Provenance: each value below was estimated by a machine-learned model emulating the named method, and none was calculated or measured. Some random noise has been added.

Here the work of separation for the Mg(0001)-on-V-terminated A15-structured V3Si(001) interface carrying 6.4e14 silicon atoms per square centimetre (remark: this method has passed no lab check, and failed one on pairs that react) is given by surrogate r2SCAN+rVV10 as 1.8 J/m2.
If you need the binding energy (drop in energy from two distant neutral defects to one neutral pair) for a complex of a vacancy on the W sublattice and one cobalt atom in place of a host W atom at nearest-neighbour separation in single-layer WS2, surrogate hybrid DFT (HSE06) gives 0.4 eV.
Within the surrogate DFT (r2SCAN) approximation, the dopant segregation energy for an interstitial sulfur atom at the interface of Si(111) with an overlayer of WGe2 (remark: an idealized interface) takes the value about -2.9 eV.
The pairing energy (isolated defects minus complex) for neutral pair from neutral constituents that surrogate hybrid DFT (HSE06) assigns to the V(Zn)–Ti(i) center in wurtzite zinc oxide is about 8.1 eV.
Surrogate DFT (r2SCAN) predicts the segregation energy per atom (most stable interface position minus a position inside the semiconductor) for a single zinc atom replacing Ge at the interface of Au on Ge(100) (remark: an idealized interface) to be -0.30 eV.
Question: For the Cu(111)/ZrO2(-111) (baddeleyite type) boundary decorated with nitrogen impurities at 2.3e14 cm⁻² (remark: not checked against measurements), what is the work of separation after relaxation in surrogate DFT (r2SCAN)? Answer: 1.1 J/m2.
Result for a complex of one vacancy and two As and one Se on adjoining lattice sites in diamond cubic Si (Fd-3m), surrogate hybrid DFT (HSE06) level, vacancy-dopant cluster binding energy (amount by which the neutral cluster lies below all its isolated neutral parts): about 6.1 eV.
What does surrogate DFT (r2SCAN) give for the segregation energy per atom (most stable interface position minus a position inside the semiconductor) of an interstitial scandium atom at the interface of Lu0.8Nb0.2O1.7 on Ge(100) (remark: an idealized interface; a learned potential made the glass)? about -5.60 eV.
When the Ce(001)/C40-structured TaSi2(10-11) boundary decorated with a sheet density of 1.4e15 hydrogen atoms per cm² (remark: this method has passed no lab check, and failed one on pairs that react) is treated with surrogate r2SCAN+rVV10, the relaxed work of separation (impurity left on the energetically preferred surface) is 2.5 J/m2.
The surrogate hybrid DFT (HSE06) result for the trapping energy (energy released when the neutral cluster binds one more neutral interstitial) of one copper atom in an interstitial position trapped by a complex of one vacancy and one C on adjoining lattice sites in diamond-cubic germanium is 3.9 eV.
Applied to the Se_F–P_F pair in CaF2 (Fm-3m), surrogate hybrid DFT (HSE06) gives the binding energy (positive if they attract) (between neutral defects) as about 2.6 eV.
